Q: What does an ML model of a dielectric-dependent hybrid+SOC give for PbSn0.25Ti0.75O3/AgNb0.75Sb0.25O3 grown on LaIn0.25Y0.75O3(001) (remark: this method failed a lab check)?
A: The valence band discontinuity ΔEv (positive if higher in the first layer) is 0.28 eV.